Surrogate-model predictions

Task: estimate the estimated HSE06 result for I substituting for O as a nearest neighbour of a single Ga atom replacing Sr in tetragonal SrTiO3.
Answer: energy released by the reaction Ga_Sr(+1) + I_O(+1) → Ga_Sr–I_O(+2) 0.55 eV

Q: What does ML-estimated HSE06 give for a nearest-neighbor pair of an extra, interstitial K atom and Ta on the In site in zinc-blende InP (remark: shallow levels aren't counted)?
A: The +2/+1 transition level relative to the CBM (downward) is 0.53 eV.

Task: estimate the ML-estimated HSE06 result for the first-neighbour pair formed by interstitial N and substitutional Sn on the Hf site in monoclinic HfO2.
Answer: charge-conserving binding energy for Sn_Hf(-2) + N_i(-3) → Sn_Hf–N_i(-5) -0.76 eV

Task: estimate the ML-estimated HSE06 result for a Fe atom at an interstitial site beside Sn substituting for C in 4H-SiC (remark: shallow levels aren't counted).
Answer: E(+1/0) − E_VBM 2.15 eV

Q: What does ML-estimated HSE06 give for a nearest-neighbor pair of a Sb_C substitution and In in place of one C atom in C (space group Fd-3m)?
A: The reaction energy gain for In_C(0) + Sb_C(+1) → In_C–Sb_C(+1) is -0.24 eV.

Q: What does ML-HSE06 give for In substituting for Y as a nearest neighbour of O at an interstitial site in cubic Y2O3 (space group Ia-3)?
A: The binding energy for In_Y(0) + O_i(0) → In_Y–O_i(0) is 0.13 eV.

Q: What does ML-estimated HSE06 give for a tungsten atom occupying a tin site paired with an extra, interstitial manganese atom in rutile SnO2 (space group P42/mnm)?
A: The binding energy in the neutral charge state is 0.76 eV.

Task: estimate the ML-HSE06 result for substitutional Mo on the Ge site adjacent to a single Mo atom replacing Ge in quartz-type GeO2.
Answer: binding energy, neutral complex from neutral partners 0.56 eV

Q: What does ML-estimated hybrid DFT (HSE06) give for a Pt substitutional adjacent to vanadium at an interstitial site in c-Si?
A: The association energy (energy released on pairing) for (Pt_Si-vanadium_i)^+1 from Pt_Si^0 + vanadium_i^+1 is 1.24 eV.

Task: estimate the ML-predicted r2SCAN result for the Ti interstitial with charge +3 in wurtzite AlN.
Answer: activation energy for migration 1.97 eV

Task: estimate the ML-predicted HSE06 result for one Lu atom in place of a host Ga atom immediately neighbouring one Sr atom in place of a host Ga atom in zinc-blende GaAs.
Answer: association energy for Lu_Ga(0) + Sr_Ga(+1) → Lu_Ga–Sr_Ga(+1) 0.07 eV

Q: What does ML-predicted HSE06 give for indium replacing a zirconium atom next to lanthanum in place of one zirconium atom in Hf0.5Zr0.5O2 in hafnia's polar orthorhombic form, with Hf and Zr in alternate (001) planes?
A: The association energy for In_Zr(-1) + La_Zr(-1) → In_Zr–La_Zr(-2) is -0.1 eV.

Task: estimate the ML-predicted HSE06 hybrid DFT result for a complex of substitutional Cd and interstitial vanadium in diamond-cubic Ge (space group Fd-3m) (remark: shallow levels aren't counted).
Answer: (0/+) charge transition level below the CBM 0.69 eV

Q: What does ML-predicted r2SCAN give for Cr_i^+1 in CaF2 (space group Fm-3m) (fluorite-type)?
A: The diffusion barrier is 1.88 eV.

Task: estimate the ML-estimated HSE06 result for a complex of Mg occupying one Ti site and an interstitial Fe atom at nearest-neighbour separation in rutile TiO2 (space group P42/mnm) (remark: shallow levels aren't counted).
Answer: (+3/+2) level measured from the valence band maximum 0.3 eV

Q: What does ML-predicted HSE06 give for the Li_i-Zn_i pair in wurtzite ZnO (space group P63mc)?
A: The binding energy in the neutral charge state is -0.32 eV.

Q: What does ML-estimated HSE06 give for P on O's site next to a vacancy of In in bixbyite In2O3?
A: The complex binding energy with E_F at the host's own trapped hole's level is 4.15 eV.

Q: What does ML-HSE06 give for the O_N-Be_i complex in wurtzite GaN?
A: The binding energy for O_N(+1) + Be_i(+2) → O_N–Be_i(+3) is -1.23 eV.

Task: estimate the surrogate HSE06 result for iodine substituting for oxygen paired with an extra, interstitial chlorine atom in θ-Al2O3 (remark: shallow levels aren't counted).
Answer: E_C − ε(+1/0) 3.25 eV

Task: estimate the ML-predicted r2SCAN result for strontium hopping via vacancies in Sc2O3 (space group Ia-3) (bixbyite, on Sc's site, paired with a vacancy of Sc, charge -4).
Answer: migration barrier 2.65 eV

Q: What does ML-HSE06 give for Be on Zr's site next to Cd on Zr's site in ZrSiO4 (space group I41/amd) (remark: shallow levels aren't counted)?
A: The ε(+1/0) measured down from the conduction band edge is 6.04 eV.

Task: estimate the ML-estimated HSE06 result for a V_Se vacancy beside a Na_Zn substitution in cubic ZnSe.
Answer: Fermi-level-dependent binding energy at the conduction band's bottom 0.72 eV

Task: estimate the ML-HSE06 result for an extra, interstitial Fe atom next to an extra, interstitial O atom in B1 MgO (remark: shallow levels aren't counted).
Answer: ε(+3/+2) measured down from the conduction band edge 5.25 eV

Q: What does ML-estimated HSE06 give for the H_i-Li_i complex in monoclinic Ga2O3?
A: The Fermi-level-dependent binding energy at mid-gap is -0.23 eV.

Task: estimate the ML-estimated HSE06 result for a Re_Si substitution beside substitutional N on the O sublattice in low quartz (SiO2).
Answer: binding energy for N_O(0) + Re_Si(+1) → N_O–Re_Si(+1) 2.09 eV

Task: estimate the ML-HSE06 result for the Ge_Cd substitutional defect paired with P substituting for Te at nearest-neighbour distance in zinc-blende CdTe (space group F-43m) (remark: shallow levels aren't counted).
Answer: +1/-1 thermodynamic level below the CBM 0.36 eV

Q: What does estimated HSE06 give for a complex of Cd on the Al sublattice and P at a site normally held by La at nearest-neighbour separation in rhombohedral LaAlO3 (space group R-3c)?
A: The stabilization energy of the pair in Cd_Al(-1) + P_La(-3) → Cd_Al–P_La(-4) is 0.05 eV.

Task: estimate the ML-predicted HSE06 result for the Si_Mo substitutional defect as a nearest neighbour of C occupying one S site in 2H-MoS2.
Answer: binding energy (positive if they attract) (C_S(0) + Si_Mo(-1) → C_S–Si_Mo(-1)) 0.81 eV

Q: What does estimated r2SCAN give for interstitial O with charge +2 in Si3N4 (β-phase)?
A: The migration enthalpy is 1.22 eV.

Q: What does surrogate HSE06 give for Al on Zn's site next to Mo on Zn's site in zinc-blende ZnTe?
A: The binding energy (positive if they attract) (Al_Zn(+1) + Mo_Zn(0) → Al_Zn–Mo_Zn(+1)) is 0.13 eV.

Task: estimate the estimated HSE06 result for Cr on interstitial sites [+3] in orthorhombic Si2N2O.
Answer: hopping barrier for long-range diffusion 0.7 eV

Q: What does ML-r2SCAN give for Ca in interstitial configuration in the +2 charge state in GaSb (zinc-blende)?
A: The migration barrier is 1.29 eV.